# Neural-network predictions

With ML-r²SCAN, we obtain for a Zr<sub>2</sub>Cu/F-terminated diamond (111) stack an interface energy of -4.41 J/m². Calculations on a ScAl<sub>3</sub>/BeTe (001) stack with ML-r²SCAN yield an interface energy of 0.47 J/m². Calculations on an AuCu<sub>3</sub>/BP (110) stack with ML-r²SCAN yield an interface energy of 1.80 J/m². With ML-r²SCAN, we obtain for a Pt<sub>2</sub>Si/c-BN (001) stack an interface energy of 4.19 J/m². With ML-r²SCAN, we obtain for Ir on CdSe(0001) an interface energy of 1.60 J/m². Calculations on a Hf<sub>2</sub>Au/BeTe (001) stack with ML-r²SCAN yield an interface energy of 0.71 J/m². Calculations on an Ag/AlSb (110) stack with ML-r²SCAN yield an interface energy of 0.69 J/m². With ML-r²SCAN, we obtain for a ZrGe/AlGaAs<sub>2</sub> (110) stack an interface energy of 0.61 J/m².